ML estimates for possibly hypothetical materials

Compound & Space group & System & Theory & Remark & Ionisation energy [eV] \\
\hline
AcVO$_4$ & I4$_1$/a, No. 88 & (001) facet & ML-DFT-r2SCAN & - & 6.88 \\
Y2In4O9 & P63cm & (11-20) surface & ML-DFT-r2SCAN & - & 6.02 \\
Rb3In2Sb3 & Cmcm & (010) surface & ML-DFT-r2SCAN & - & 2.28 \\
Li$_5$MnCl$_2$O$_3$ & I4/mmm, No. 139 & (110) facet & ML-DFT-r2SCAN & - & 4.49 \\
NaAlSnGe & P2$_1$, No. 4 & (102) facet & ML-DFT-r2SCAN & - & 3.85 \\
beta-NaFeO2-type LiGaS$_2$ & - & (010) facet & ML-r²SCAN+rVV10 & - & 6.62 \\
RbLaZnTe$_3$ & C2/m, No. 12 & (100) facet & ML-r²SCAN+rVV10 & - & 4.25 \\
6H-B phase of Ba$_3$NiSb$_2$O$_9$ & - & (10$\bar{1}$0) facet & ML-r²SCAN+U & - & 4.59 \\
HgC$_4$N$_2$H$_{14}$Br$_4$ & P2$_1$/c, No. 14 & (031) facet & ML-DFT-r2SCAN & - & 6.56 \\
AuTc$_3$S$_4$ & P$\bar{1}$, No. 2 & (011) facet & ML-r²SCAN+rVV10 & - & 5.39 \\
ordered ZnTe$_{0.5}$S$_{0.5}$ & P$\bar{4}$m2, No. 115 & (112) facet & ML-DFT-r2SCAN & - & 5.69 \\
La$_5$Gd$_5$Te$_2$As$_2$I$_2$O$_{20}$ & P2$_1$/c, No. 14 & (100) facet & ML-DFT-r2SCAN & - & 5.13 \\
Pb$_2$Sb$_2$AsCl & C2/c, No. 15 & (110) facet & ML-r²SCAN+rVV10 & - & 4.43 \\
CdGeO$_3$ & C2/c, No. 15 & (010) facet & ML-DFT-r2SCAN & - & 6.99 \\
C$_4$H$_4$N$_8$O$_2$ & C2/c, No. 15 & (11$\bar{1}$) facet & ML-DFT-r2SCAN & - & 6.96 \\
K2CdSiSe2S2 & Pc & (010) surface & ML-DFT-r2SCAN & - & 4.74 \\
CaAl$_2$Si$_2$O$_8$ & P$\bar{1}$, No. 2 & ($\bar{4}$11) facet & ML-r²SCAN+rVV10 & - & 6.94 \\
Pr$_3$TaO$_4$I$_6$ & P6$_3$/m, No. 176 & (21$\bar{3}$0) facet & ML-r²SCAN+rVV10 & 4f levels left out & 6.47 \\
Mg4BaS5 & I-4 & (310) surface & ML-r²SCAN+rVV10 & - & 5.66 \\
TaNb$_2$N$_5$ & C2/m, No. 12 & (010) facet & ML-r²SCAN+rVV10 & - & 5.33 \\
CoNi$_2$V$_2$O$_8$ & R$\bar{3}$, No. 148 & (0001) facet & ML-r²SCAN+U & - & 6.36 \\
Ba$_2$ScTaO$_6$ & R$\bar{3}$, No. 148 & (0001) facet & ML-DFT-r2SCAN & - & 3.76 \\
Zn4TeS3 & I-42m & (102) surface & ML-DFT-r2SCAN & - & 6.01 \\
Al$_8$P$_6$Te$_3$ & P3m1, No. 156 & (11$\bar{2}$0) facet & ML-DFT-r2SCAN & - & 5.33 \\